formula  symmetry  theory  remark  result
Cs24Pr8ScBi15O48  #156  ML-r²SCAN  -  electronic permittivity by r2SCAN 3.64
amorphous Ge48Sb25Se27  -  ML-r2SCAN+rVV10  a learned potential made the glass  density 5.30 g/cm³